Surrogate-model predictions

surrogate r²SCAN+rVV10 predicts that HoHg(111) [Pm-3m] on an YSi(001) [Cmcm] substrate has a work per unit area to separate the interface into two free surfaces of 2 J/m^2.